Estimates, from a fitted model

# ML-estimated volume per atom [Å³ per atom]; ML-estimated heat conductivity [W/mK]; ML-estimated Debye temperature [K]; ML-estimated bulk modulus B [GPa]
Sc4H2ZnN2O2 | 10.99, 4.47, 612, 139
H3C2ClO3 | 11.59, 2.21, 249, 9.2
YMo2H5O8 | 10.00, 2.39, 429, 71
RbFe3P6O20 | 13.02, 3.71, 479, 52
CuRbS | 27.3, 1.47, 197, 23.5
Dy4S9SbSc (Aea2, no. 41) | 21.6, 0.77, 284, 73
In2H22S3O23 | 9.49, 1.21, 340, 25.2
Mg2Ti3Sn2 | 19.59, 4.51, 331, 82
CsOsNSe3 | 28.2, 1.11, 134, 17.8
La2Mn2O5 | 13.58, 2.88, 380, 120
K2SH6TeO10 | 11.85, 0.94, 309, 28.1
RhCoP | 11.91, 10.1, 401, 216
SmAuBr6 | 32.4, 0.53, 124, 16.1
RbLu(SeO4)2 | 15.76, 2.11, 265, 36.4
CePd10As4 | 15.97, 10.8, 221, 136
P21/c Cu0.25H12Na2Ni0.75O14S2 | 9.38, 1.80, 413, 32.7